Surrogate-model predictions

{"formula": "beta-Ga2O3", "case": "pair made of Sr substituting for Ga and N substituting for O", "xc": "estimated HSE06", "binding energy for N(O) (q = +2) + Sr(Ga) (q = -1) → (N(O)–Sr(Ga)) (q = +1) (positive = bound) [eV]": 1.19}
{"formula": "InGaZnO4", "sg": "P2/m, no. 10", "case": "pair made of Si substituting for In and Al substituting for Zn, an ordered alloy", "xc": "ML-estimated HSE06", "binding energy for Fermi level at the valence band maximum (positive = bound) [eV]": -0.19}
{"formula": "Si2N2O", "sg": "Cmc21, no. 36", "case": "pair made of K in an interstitial position and Cu in an interstitial position", "xc": "ML-HSE06", "binding energy for Fermi level at the valence band maximum (positive = bound) [eV]": -1.12}
{"formula": "HfO2", "sg": "Pca21", "case": "La on Hf's site next to interstitial N", "xc": "ML-predicted HSE06", "binding energy for La(Hf) (q = -1) + N(i) (q = +3) → (La(Hf)–N(i)) (q = +2) (positive = bound) [eV]": 0.98}
{"formula": "α-quartz SiO2", "sg": "P3221, no. 154", "case": "pair made of C in an interstitial position and F substituting for O", "xc": "ML-HSE06", "binding energy for neutral defects (positive = bound) [eV]": 3.51}
{"formula": "hexagonal GaN", "case": "pair made of H in an interstitial position and a N antisite on the Ga site", "xc": "ML-predicted HSE06", "binding energy for neutral defects (positive = bound) [eV]": 3.63}
{"formula": "HfZrO4", "sg": "Pc, no. 7", "case": "pair made of N in an interstitial position and Mg substituting for Zr, an ordered alloy", "xc": "ML-estimated HSE06", "binding energy for Mg(Zr) (q = -2) + N(i) (q = +2) → (Mg(Zr)–N(i)) (q = 0) (positive = bound) [eV]": 1.62}
{"formula": "corundum (Al2O3)", "case": "pair made of Ti substituting for Al and P substituting for O", "xc": "ML-estimated HSE06", "binding energy for P(O) (q = 0) + Ti(Al) (q = +1) → (P(O)–Ti(Al)) (q = +1) (positive = bound) [eV]": 0.61}
{"formula": "h-BN", "case": "pair made of F substituting for N and C substituting for B", "xc": "ML-HSE06", "binding energy for C(B) (q = 0) + F(N) (q = -1) → (C(B)–F(N)) (q = -1) (positive = bound) [eV]": 3.06}
{"formula": "3C-SiC", "sg": "F-43m", "case": "Ge on Si's site next to O on C's site", "xc": "ML-predicted HSE06", "binding energy for Fermi level at the valence band maximum (positive = bound) [eV]": 0.1}
{"formula": "cubic BAs", "sg": "F-43m, no. 216", "case": "pair made of K in an interstitial position and H in an interstitial position", "xc": "estimated HSE06", "binding energy for Fermi level at the valence band maximum (positive = bound) [eV]": -0.09}
{"formula": "diamond (C)", "case": "pair made of a substitutional Pt atom and a substitutional Mg atom", "xc": "ML-predicted HSE06", "binding energy for Mg(C) (q = +1) + Pt(C) (q = 0) → (Mg(C)–Pt(C)) (q = +1) (positive = bound) [eV]": 6.11}